Cu2GaCsTe4 [I-42m]
functional: ML-r2SCAN+rVV10
imaginary part of the interband dielectric function at 0.5 eV: 25.6

Sm3MgZn4Ir7 [P21/m]
functional: ML-r²SCAN
imaginary part of the interband dielectric function at 0.5 eV: 80

Y5AuSb2 [Pbam]
functional: ML-r²SCAN
imaginary part of the interband dielectric function at 0.5 eV: 48

MnW6Cr [P4/mmm]
functional: ML-r²SCAN
imaginary part of the interband dielectric function at 0.5 eV: 72

CaLaZn10 [Pmmm]
functional: ML-r²SCAN
imaginary part of the interband dielectric function at 0.5 eV: 66

GaNiGe6PPt [Cmmm]
functional: ML-r²SCAN
imaginary part of the interband dielectric function at 0.5 eV: 35.7

Mg2CuIn4Ga [P4/mmm]
functional: ML-r²SCAN
imaginary part of the interband dielectric function at 0.5 eV: 119

VMn2Co9 [P4/mmm]
functional: ML-r²SCAN
imaginary part of the interband dielectric function at 0.5 eV: 79

YCu13Pt [I41/amd]
functional: ML-r²SCAN
imaginary part of the interband dielectric function at 0.5 eV: 145

La6CoCuIn2 [Fm-3m]
functional: ML-r²SCAN
imaginary part of the interband dielectric function at 0.5 eV: 60

CoPd2PtSe8 [P63/mmc]
functional: ML-r²SCAN
imaginary part of the interband dielectric function at 0.5 eV: 35.4

CaZn4 [I4/mmm]
functional: ML-r²SCAN
imaginary part of the interband dielectric function at 0.5 eV: 47

Ca3Sc14Bi7Sb10Pd44 [Cmmm]
functional: ML-r²SCAN
imaginary part of the interband dielectric function at 0.5 eV: 59

HfVMoGa [P4mm]
functional: ML-r²SCAN
imaginary part of the interband dielectric function at 0.5 eV: 38.0

Sc5CuSb3 [P63/mcm]
functional: ML-r²SCAN
imaginary part of the interband dielectric function at 0.5 eV: 49

NbIrZn [P-62m]
functional: ML-r²SCAN
imaginary part of the interband dielectric function at 0.5 eV: 61

NbTaRh2 [P4/mmm]
functional: ML-r²SCAN
imaginary part of the interband dielectric function at 0.5 eV: 39.9

LaNiZnSi2 [I-4m2]
functional: ML-r²SCAN
imaginary part of the interband dielectric function at 0.5 eV: 23.4

Zr6InSb3Pd7 [Pmma]
functional: ML-r²SCAN
imaginary part of the interband dielectric function at 0.5 eV: 41.5

La2Rh3GaSn4 [P-4m2]
functional: ML-r²SCAN
imaginary part of the interband dielectric function at 0.5 eV: 62

La2Pt3Al2 [C2/m]
functional: ML-r²SCAN
imaginary part of the interband dielectric function at 0.5 eV: 63

Ni4Rh [R3m]
functional: ML-r²SCAN
imaginary part of the interband dielectric function at 0.5 eV: 99

MgNi2Sn2 [Cmcm]
functional: ML-r²SCAN
imaginary part of the interband dielectric function at 0.5 eV: 51

Pd12SnSb3 [P4/mmm]
functional: ML-r²SCAN
imaginary part of the interband dielectric function at 0.5 eV: 41.6